At the ML-HSE06 with spin–orbit coupling level, ZnSe/GaAs0.9375P0.0625 on ZnSe(110) (remark: this method failed a lab check) shows a conduction band offset of the second layer with respect to the first layer of -0.05 eV.
At the ML-HSE06 with spin–orbit coupling level, the Ga0.8125In0.1875As/Zn0.375Hg0.625S interface on GaAs(001) (remark: this method failed a lab check) shows a conduction band offset of the second layer with respect to the first layer of -0.72 eV.
According to ML-HSE06 with spin–orbit coupling, Hg0.5Cd0.5Te/Zn0.625Mg0.375Te on CdTe(110) (remark: this method failed a lab check) has a conduction band offset of the second layer with respect to the first layer of 0.98 eV.
According to ML-HSE06 with spin–orbit coupling, the AlSb0.9375P0.0625/InAs0.1875P0.5Sb0.3125 interface on InP(110) (remark: this method failed a lab check) has a conduction band offset of the second layer with respect to the first layer of -0.49 eV.
At the ML-HSE06 with spin–orbit coupling level, AlAs0.8125Sb0.1875/Zn0.375Cd0.625S on GaAs0.75Sb0.25(001) (remark: this method failed a lab check) shows a conduction band offset of the second layer with respect to the first layer of -0.65 eV.
According to ML-HSE06 with spin–orbit coupling, the Zn0.6875Mg0.3125S0.625Te0.375/Mg0.375Zn0.625Se interface on Zn0.875Cd0.125Se(001) (remark: this method failed a lab check) has a conduction band offset of the second layer with respect to the first layer of -0.13 eV.
According to ML-HSE06 with spin–orbit coupling, the Ga0.3125Al0.6875P/GaP0.1875As0.8125 interface on AlAs0.375P0.625(110) (remark: this method failed a lab check) has a conduction band offset of the second layer with respect to the first layer of 0.30 eV.
According to ML-HSE06 with spin–orbit coupling, the Al0.75In0.25As/AlAs0.3125P0.1875Sb0.5 interface on InP(001) (remark: this method failed a lab check) has a conduction band offset of the second layer with respect to the first layer of -0.01 eV.
At the ML-HSE06 with spin–orbit coupling level, the Ga0.9375Al0.0625As/Ga0.6875Al0.3125As interface on GaAs(110) (remark: this method failed a lab check) shows a conduction band offset of the second layer with respect to the first layer of 0.21 eV.
At the ML-HSE06 with spin–orbit coupling level, the Hg0.125Zn0.875S0.5625Te0.4375/Ga0.25In0.75As interface on GaSb(001) (remark: this method failed a lab check) shows a conduction band offset of the second layer with respect to the first layer of -0.79 eV.
According to ML-HSE06 with spin–orbit coupling, the Ga0.8125In0.1875As/Zn0.3125Cd0.6875S0.9375Se0.0625 interface on In0.125Al0.875As(001) (remark: this method failed a lab check) has a conduction band offset of the second layer with respect to the first layer of -0.09 eV.
According to ML-HSE06 with spin–orbit coupling, the CdSe/Al0.9375Ga0.0625As0.25Sb0.75 interface on In0.25Al0.75As(001) (remark: this method failed a lab check) has a conduction band offset of the second layer with respect to the first layer of 0.98 eV.
According to ML-HSE06 with spin–orbit coupling, the Ga0.3125In0.6875As/AlAs interface on InAs(001) (remark: this method failed a lab check) has a conduction band offset of the second layer with respect to the first layer of 0.80 eV.
At the ML-HSE06 with spin–orbit coupling level, the CdTe0.25S0.75/Al0.4375Ga0.5625As0.3125Sb0.6875 interface on ZnTe(110) (remark: this method failed a lab check) shows a conduction band offset of the second layer with respect to the first layer of 0.72 eV.
At the ML-HSE06 with spin–orbit coupling level, the In0.8125Ga0.1875As0.1875P0.6875Sb0.125/Ga0.125In0.875P interface on InP(001) (remark: this method failed a lab check) shows a conduction band offset of the second layer with respect to the first layer of 0.12 eV.
According to ML-HSE06 with spin–orbit coupling, the AlSb0.625As0.375/In0.4375Ga0.5625As0.3125Sb0.6875 interface on InP(001) (remark: this method failed a lab check) has a conduction band offset of the second layer with respect to the first layer of -0.44 eV.
At the ML-HSE06 with spin–orbit coupling level, the CdTe/In0.5625Al0.3125Ga0.125Sb interface on In0.8125Al0.1875Sb(001) (remark: this method failed a lab check) shows a conduction band offset of the second layer with respect to the first layer of -0.14 eV.
According to ML-HSE06 with spin–orbit coupling, the Al0.5625In0.4375As/GaP0.125As0.875 interface on In0.25Ga0.75As(001) (remark: this method failed a lab check) has a conduction band offset of the second layer with respect to the first layer of -0.24 eV.
According to ML-HSE06 with spin–orbit coupling, Al0.5Ga0.5As/In0.3125Al0.6875As0.5625Sb0.4375 on AlSb(110) (remark: this method failed a lab check) has a conduction band offset of the second layer with respect to the first layer of 0.57 eV.
At the ML-HSE06 with spin–orbit coupling level, the Ge0.15625Si0.84375/Cd0.375Zn0.625S interface on Si0.5Ge0.5(001) (remark: this method failed a lab check) shows a conduction band offset of the second layer with respect to the first layer of 0.18 eV.
At the ML-HSE06 with spin–orbit coupling level, the InP0.8125As0.1875/In0.125Al0.5Ga0.375P0.25Sb0.75 interface on InP(110) (remark: this method failed a lab check) shows a conduction band offset of the second layer with respect to the first layer of 0.60 eV.
According to ML-HSE06 with spin–orbit coupling, the ZnSe0.875S0.125/Ga0.875In0.125As interface on In0.25Al0.75P(001) (remark: this method failed a lab check) has a conduction band offset of the second layer with respect to the first layer of -0.21 eV.
At the ML-HSE06 with spin–orbit coupling level, the Ge/CdS interface on Zn0.4375Cd0.5625Se(001) (remark: this method failed a lab check) shows a conduction band offset of the second layer with respect to the first layer of -0.10 eV.
According to ML-HSE06 with spin–orbit coupling, the CdO/Al0.6875In0.3125N interface on Mg0.0625Zn0.9375O(0001) (remark: this method failed a lab check) has a conduction band offset of the second layer with respect to the first layer of 1.35 eV.